Estimated by a model fitted to DFT

formula  system  theory  binding energy (positive if they attract) (Fermi level at mid-gap) [eV]
monoclinic HfO2  N in an interstitial position paired with Fe in an interstitial position  ML-HSE06  0.96